Rough figures, taken from calculations and perturbed at random

4H-SiC (P6_3mc, no. 186), pair made of an O interstitial and antisite Si on the C sublattice (O_i–Si_C) by approximate DFT-HSE06 → ε(2+/0) − Ev 1.21 eV